Estimates, from a fitted model

# ML-estimated lattice constant c [Angstrom]; ML-estimated enthalpy of formation ΔH_f [eV/atom]
BaInAuP1.97Sb0.03 [I4/mmm] | 16.39 -0.68
Ca3GdO9Os2 [P63/mmc] | 11.07 -2.54
La2Cu intermetallic [I4/mcm] | 7.26 -0.12
lanthanum gallium platinum carbide (LaGa2Pt2C) [I4/mmm] | 10.39 -0.74
NaCa3RuO6 [R-3c] | 11.22 -2.51
BaMg(RuO3)2 [R-3c] | 15.99 -1.99
lithium sodium platinum oxide (Li0.98Na0.02Pt2O3) [R-3m] | 8.79 -0.98
SrSi4Ir2 [P4/ncc] | 7.86 -0.71
BNi5Zn [P4/mmm] | 7.19 -0.25
Rb2Ga2Sb2O7 [P-3m1] | 8.78 -1.91
strontium lithium niobium oxide (Sr3LiNbO6) [R-3c] | 12.00 -3.05
MgGeIr [P-62m] | 4.040 -0.51
iron tungsten oxide (Fe6WO12) [R-3] | 10.75 -1.79
CeGe2Ru3 [P6/mmm] | 4.248 -0.56
CaAsAu2 [P63/mmc] | 10.94 -0.63
Rb3Zn2F7 [I4/mmm] | 15.81 -2.87
potassium molybdenum sodium oxide (KMoNaO4) [P3m1] | 8.28 -2.20
Sr2.4Ca0.6MgPtO6 [R-3c] | 11.98 -2.55
In1.96Ni3.06Co0.04Se1.18S0.72 [R-3m] | 14.61 -0.41
BaAl5 [P6/mmm] | 6.91 -0.23
Pr5Si3O13 [P63/m] | 7.89 -3.65
potassium tantalum fluoride (K2TaF6) [P42/mnm] | 5.71 -3.30
calcium palladium antimonide (CaPd2Sb2) [I4/mmm] | 11.36 -0.76
GdNi2B2O [I4/mmm] | 8.06 -1.18
Sn(Cr3S4)2 [R-3] | 15.04 -0.81
Fe1.77Ni0.3552Pd0.6048Ru0.27As [I-4] | 4.615 -0.22
Ni(VSn)6 intermetallic [P6/mmm] | 6.63 -0.17
Cs5Pb3I [P63/mcm] | 13.56 -0.61
RbPrTeS [R-3m] | 28.49 -1.85
silver nickel arsenide (AgNiAs2) [P-3m1] | 7.03 -0.14
Ba2MgCl2O2 [I4/mmm] | 17.74 -2.99
NdPt11 intermetallic [I41/amd] | 6.08 -0.25